| Compound | Functional | Remark | Electron barrier height [eV] |
|---|---|---|---|
| Rh (100) contact to SnS monolayer | ML-r2SCAN+rVV10 with HSE06 band edges | this method failed a lab check | 0.6 |
| monolayer HfS2 on Ni(110) | ML-r2SCAN+rVV10 with HSE06 band edges | this method failed a lab check | 0.4 |
| CoSi2 (111) contact to SnSe monolayer | ML-r2SCAN+rVV10 with HSE06 band edges | this method failed a lab check | 1.0 |
| VSe2 contact to TiS3 monolayer | ML-r2SCAN+rVV10 with HSE06 band edges | this method failed a lab check | 0.5 |
| CoSi2 (111) contact to SnO monolayer | ML-r2SCAN+rVV10 with HSE06 band edges | this method failed a lab check | 1.6 |
| CoSi2 (111) contact to phosphorene monolayer | ML-r2SCAN+rVV10 with HSE06 band edges | this method failed a lab check | 0.6 |
| Sb (0001) contact to ZrS2 monolayer | ML-r2SCAN+rVV10 with HSE06 band edges | this method failed a lab check | 0.3 |
| IrTe2 contact to PtSe2 monolayer | ML-r2SCAN+rVV10 with HSE06 band edges | this method failed a lab check | 0.8 |
| NbSe2 contact to MoTe2 monolayer | ML-r2SCAN+rVV10 with HSE06 band edges | this method failed a lab check | 1.4 |
| HfTe2 contact to WSSe monolayer (Se side down) | ML-r2SCAN+rVV10 with HSE06 band edges | this method failed a lab check | 1.5 |
| Ni (111) contact to BiOBr monolayer | ML-r2SCAN+rVV10 with HSE06 band edges | this method failed a lab check | -0.5 |
| WSi2 (110) contact to α-In2Se3 monolayer (tetrahedral In down) | ML-r2SCAN+rVV10 with HSE06 band edges | this method failed a lab check | 0.2 |